ML-r2SCAN meta-GGA predicts that the PtGe2/Ga2AsP(110) metal-semiconductor junction has an interface energy per unit area of 0.77 J/m^2. ML-r2SCAN+rVV10 gives ScPd3(111) covered by Co2MnSi(111), fit 3 (remark: this method failed a lab check) an ideal work of separation of 3.84 J/m^2.